rhombohedral HgNiO2 [R-3m, no. 166] was studied in ML-DFT (r2SCAN) (remark: without LO-TO splitting), where its highest optical phonon frequency at Γ equals 635 cm⁻¹.
Within ML-DFT (r2SCAN), tetragonal Ac3LaScBi3O16 [I4_1/a, no. 88] (remark: without LO-TO splitting) is found to have a highest optical phonon frequency at Γ of 651 cm⁻¹.
tetragonal Be2BiIrSn2 [I-42d, no. 122] was studied in ML-DFT (r2SCAN) (remark: without LO-TO splitting), where its highest optical phonon frequency at Γ equals 453 cm⁻¹.
orthorhombic SrMo2F8 [Immm, no. 71] was studied in ML-r2SCAN+U (remark: without LO-TO splitting), where its highest optical phonon frequency at Γ equals 578 cm⁻¹.
monoclinic Sc2AuSi2 [C2/m, no. 12] was studied in ML-DFT (r2SCAN) (remark: without LO-TO splitting), where its highest optical phonon frequency at Γ equals 404 cm⁻¹.
hexagonal CaCuAs [P6_3/mmc, no. 194] was studied in ML-DFT (r2SCAN) (remark: without LO-TO splitting), where its highest optical phonon frequency at Γ equals 240 cm⁻¹.
Within ML-DFT (r2SCAN), cubic NaNiBi [F-43m, no. 216] (remark: without LO-TO splitting) is found to have a highest optical phonon frequency at Γ of 192 cm⁻¹.
Within ML-r2SCANh, monoclinic PbMg7Cd8O16 [C2/m, no. 12] (remark: without LO-TO splitting) is found to have a highest optical phonon frequency at Γ of 552 cm⁻¹.
Within ML-r2SCAN+rVV10, orthorhombic Rb2MnTe2 [Cmc2_1, no. 36] (remark: without LO-TO splitting) is found to have a highest optical phonon frequency at Γ of 193 cm⁻¹.
Within ML-r2SCANh, monoclinic La6SmLuO12 [C2/c, no. 15] (remark: without LO-TO splitting) is found to have a highest optical phonon frequency at Γ of 559 cm⁻¹.
Within ML-r2SCAN+rVV10, GeSb4Ga6S [P-3m1] (remark: without LO-TO splitting) is found to have a highest optical phonon frequency at Γ of 303 cm⁻¹.
Within ML-r2SCAN+rVV10, orthorhombic MgHfSe3 [Fddd, no. 70] (remark: without LO-TO splitting) is found to have a highest optical phonon frequency at Γ of 284 cm⁻¹.